Estimates from a network trained on simulations

Task: estimate the ML-r²SCAN+rVV10 with HSE06 band edges result for orthorhombic BiInO3(010) on a tetragonal CuGaS2(110) substrate.
Answer: valence band discontinuity ΔE_v (positive if higher in BiInO3) -1.52 eV

Q: What does ML-r2SCAN give for GaTi on a-HfSiO4 (remark: a learned potential made the glass; this method failed a lab check)?
A: The effective work function is 4.17 eV.

Task: estimate the ML-r2SCAN result for a Sc5Si3/Si(001) Schottky contact, with Er segregation.
Answer: areal energy density of the interface 0.51 J/m²

Task: estimate the ML-HSE06 + spin-orbit coupling result for Ge/Si0.78125Ge0.21875 on Si0.21875Ge0.78125(001) (remark: this method failed a lab check).
Answer: valence band discontinuity ΔE_v (positive if higher in Ge) 0.54 eV